Estimated by a model fitted to DFT

Within estimated r2SCAN+rVV10, a PtCoO<sub>2</sub>(0001)/Bi<sub>2</sub>Ru<sub>2</sub>O<sub>7</sub>(111) stack is found to have a work of separation of 3.6 J/m². Within estimated r2SCAN+rVV10, Im-3m Nb(110) on R-3c LaAlO3(0001) (remark: this method failed a lab check: work of separation) is found to have a work of separation of 1.5 J/m². Within estimated r2SCAN+rVV10, a Co<sub>3</sub>O<sub>4</sub>(100)/Cu<sub>2</sub>CdGeSe<sub>4</sub>(001) stack is found to have a work of separation of 1.5 J/m². a Ta<sub>2</sub>Si(101)/hexagonal C(0001) stack was studied in estimated r2SCAN+rVV10, where its work of separation equals 0.7 J/m². Within estimated r2SCAN+rVV10, a LiAlSi(110)/CuAlTe<sub>2</sub>(110) stack is found to have a work of separation of 1.4 J/m². Within estimated r2SCAN+rVV10, a Ba<sub>3</sub>SnO(100)/Ir<sub>3</sub>Ge<sub>7</sub>(100) stack is found to have a work of separation of 1.9 J/m². Within estimated r2SCAN+rVV10, a BaF<sub>2</sub>(110)/ScTaO<sub>4</sub>(110) stack is found to have a work of separation of 0.8 J/m². a ScRh<sub>3</sub>(110)/Nb<sub>2</sub>Se<sub>3</sub>(10-1) stack was studied in estimated r2SCAN+rVV10, where its work of separation equals 2 J/m².